Surrogate-model predictions

I41/amd ScPO4(110) on C2/c CaAl4O7(110) | estimated r²SCAN+rVV10 | ideal work of separation: 1.88 J/m^2
tetragonal Cr5B3(112)/hexagonal Ru7B3(0001) | estimated r²SCAN+rVV10 | ideal work of separation: 5.82 J/m^2
Fm-3m ErSb(100) on I-42d SiO2(001) | estimated r²SCAN+rVV10 (remark: this method failed a lab check: work of separation) | ideal work of separation: 1.52 J/m^2
tetragonal Sn(110)/orthorhombic ZnGeN2(100) | estimated r²SCAN+rVV10 (remark: this method failed a lab check: work of separation) | ideal work of separation: 1.54 J/m^2
P-6m2 NbN(10-12) on P-6m2 InSe(0001) | estimated r²SCAN+rVV10 (remark: this method failed a lab check: work of separation) | ideal work of separation: 2.03 J/m^2
P63/mmc Mo2GaC(0001) on Cmcm ZrSi(111) | estimated r²SCAN+rVV10 | ideal work of separation: 4.42 J/m^2
fcc Au(111)/tetragonal Nb5Si3(110) | estimated r²SCAN+rVV10 | ideal work of separation: 3.37 J/m^2
orthorhombic Ag2BaSnS4(001)/orthorhombic Ba2ZnAs2(010) | estimated r²SCAN+rVV10 | ideal work of separation: 0.79 J/m^2
tetragonal Pt3Ge(112)/half-Heusler LiZnP(110) | estimated r²SCAN+rVV10 (remark: this method failed a lab check: work of separation) | ideal work of separation: 1.94 J/m^2
rhombohedral MoB2(10-11)/β-W(110) | estimated r²SCAN+rVV10 | ideal work of separation: 5.37 J/m^2
cubic Ta3Al2C(110)/cubic AgBr(110) | estimated r²SCAN+rVV10 (remark: this method failed a lab check: work of separation) | ideal work of separation: 1.69 J/m^2
rhombohedral LiRhO2(10-14)/cubic SrF2(111) | estimated r²SCAN+rVV10 | ideal work of separation: 0.59 J/m^2
cubic Ni3Ge(100)/orthorhombic CaTiO3(010) | estimated r²SCAN+rVV10 (remark: this method failed a lab check: work of separation) | ideal work of separation: 2.27 J/m^2
Pmmn RuB2(100) on Cmcm YSi(001) | estimated r²SCAN+rVV10 | ideal work of separation: 2.54 J/m^2
P4/mmm MnPt(110) on R-3m Sr2NBr(10-14) | estimated r²SCAN+rVV10 (remark: this method failed a lab check: work of separation) | ideal work of separation: 1.52 J/m^2
Pm-3m MgPd(111) on Pm-3m FeNi3(111) | estimated r²SCAN+rVV10 | ideal work of separation: 3.2 J/m^2
tetragonal Hf3Si2(111)/cubic MgS(100) | estimated r²SCAN+rVV10 (remark: this method failed a lab check: work of separation) | ideal work of separation: 1.1 J/m^2
I4/mmm MoSi2(101) on P-42m AgIn5Se8(001) | estimated r²SCAN+rVV10 (remark: this method failed a lab check: work of separation) | ideal work of separation: 0.71 J/m^2
cubic InP(110)/orthorhombic ScAlN2(010) [wurtzite (10-10)] | estimated r²SCAN+rVV10 | ideal work of separation: 1.34 J/m^2
Fm-3m Co2FeGa(100) on P213 RhSi(100) | estimated r²SCAN+rVV10 | ideal work of separation: 3.62 J/m^2
Fm-3m ScSe(100) on P-6m2 TaN(10-11) | estimated r²SCAN+rVV10 | ideal work of separation: 2.57 J/m^2
cubic LaPd3(100)/hexagonal WC(10-11) | estimated r²SCAN+rVV10 | ideal work of separation: 3.7 J/m^2
orthorhombic Y3Ge5(011)/cubic PtP2(100) | estimated r²SCAN+rVV10 (remark: this method failed a lab check: work of separation) | ideal work of separation: 1.91 J/m^2
cubic CsPbCl3(110)/hexagonal Si3N4(10-10) | estimated r²SCAN+rVV10 | ideal work of separation: 1.03 J/m^2
hexagonal YCu5(10-10)/tetragonal Cr5B3(101) | estimated r²SCAN+rVV10 | ideal work of separation: 3.91 J/m^2
cubic Ba2MgWO6(110)/cubic TiNiSn(110) | estimated r²SCAN+rVV10 | ideal work of separation: 1.58 J/m^2
C2/m TaAs2(20-1) on P42/mnm MoO2(001) | estimated r²SCAN+rVV10 | ideal work of separation: 1.68 J/m^2
cubic ScSe(100)/cubic HfPdSn(100) | estimated r²SCAN+rVV10 (remark: this method failed a lab check: work of separation) | ideal work of separation: 1.33 J/m^2
α-Pt2Si(101)/tetragonal CuAu(110) | estimated r²SCAN+rVV10 | ideal work of separation: 2.72 J/m^2
P-3m1 Ag2F(01-11) on Cmce Ba2PdF6(100) | estimated r²SCAN+rVV10 (remark: this method failed a lab check: work of separation) | ideal work of separation: 0.86 J/m^2
hexagonal Nb5N6(10-10)/monoclinic Nb2Se3(10-1) | estimated r²SCAN+rVV10 | ideal work of separation: 1.63 J/m^2
Cmcm YGe3(021) on Fm-3m Ir(111) | estimated r²SCAN+rVV10 | ideal work of separation: 3.56 J/m^2